Machine-learning estimates, not calculations

hexagonal La2O3 [P-3m1], P_O-V_La complex / estimated HSE06 / E_B (neutral): 6.72 eV